Estimates for ideal, clean interfaces

We ran surrogate r²SCAN+rVV10 on C2/m TiO(001) on Pm-3m TmTl(100) and found that its W_sep is 2.93 J m-2.